Machine-learning estimates, not calculations

crystal  space group  case  theory  remark  result
HfO2  Pca21  Mg on Hf's site next to Re on Hf's site  estimated HSE06  shallow levels aren't counted  (−4/−5) defect level above the top of the valence band 5.51 eV
wurtzite GaN  No. 186  (F_i + As_N) complex  ML-predicted HSE06  shallow levels aren't counted  (+3/+2) defect level above the top of the valence band 0.26 eV